Properties predicted by machine learning for possibly hypothetical materials (not simulated directly):

## glassy WTiZrOx (W:Ti:Zr = 70:20:10)
ML-r2SCAN+rVV10 results
remark: a learned potential made the glass
density: 5.17 g/cm³

## a-Y–Ti (89 at.% Y and 11 at.% Ti)
ML-r2SCAN results
remark: a learned potential made the glass
density: 4.57 g/cm³

## amorphous Al46Hf31Ca23 oxide
ML-r2SCAN+rVV10 results
remark: a learned potential made the glass
density: 5.30 g/cm³

## a-Fe–Si–B (75 at.% Fe, 15 at.% Si and 10 at.% B)
ML-r2SCAN results
remark: a learned potential made the glass
density: 7.00 g/cm³

## glassy Sn–Ge–Te (23 at.% Sn, 32 at.% Ge and 45 at.% Te)
ML-r2SCAN+rVV10 results
remark: a learned potential made the glass
density: 5.76 g/cm³

## a-Mo–Y (71 at.% Mo and 29 at.% Y)
ML-r2SCAN results
remark: a learned potential made the glass
density: 7.70 g/cm³

## glassy SiBLiAlOx (Si:B:Li:Al = 59:18:14:9)
ML-r2SCAN+rVV10 results
remark: a learned potential made the glass
density: 2.21 g/cm³

## glassy InWSiOx (In:W:Si = 45:31:24)
ML-r2SCAN+rVV10 results
remark: a learned potential made the glass
density: 5.63 g/cm³

## amorphous Al64Zn23Ge13 oxide
ML-r2SCAN+rVV10 results
remark: a learned potential made the glass
density: 3.83 g/cm³

## glassy BLaZrLuOx (B:La:Zr:Lu = 42:31:18:9)
ML-r2SCAN+rVV10 results
remark: a learned potential made the glass
density: 5.14 g/cm³

## amorphous Zr57Zn43 oxide
ML-r2SCAN+rVV10 results
remark: a learned potential made the glass
density: 5.55 g/cm³

## amorphous La70Pb30 oxide
ML-r2SCAN+rVV10 results
remark: a learned potential made the glass
density: 6.81 g/cm³

## amorphous Al50Si35Y15 oxide
ML-r2SCAN+rVV10 results
remark: a learned potential made the glass
density: 3.17 g/cm³

## glassy NbYOx (Nb:Y = 66:34)
ML-r2SCAN+rVV10 results
remark: a learned potential made the glass
density: 4.86 g/cm³

## glassy In–Zr–Se (40 at.% In, 26 at.% Zr and 34 at.% Se)
ML-r2SCAN+rVV10 results
remark: a learned potential made the glass
density: 6.21 g/cm³

## glassy boron lanthanum oxide (La/(B+La) = 0.3)
ML-r2SCAN+rVV10 results
remark: a learned potential made the glass
density: 3.92 g/cm³